crystal & functional & remark & electron Schottky barrier [eV] \\
\hline
Au (100) [Fm$\bar{3}$m]/ZnSnO$_3$ (11$\bar{2}$0) [R3c] stack & ML-r2SCAN+rVV10 with HSE06 band edges & this method failed a lab check & 0.41 \\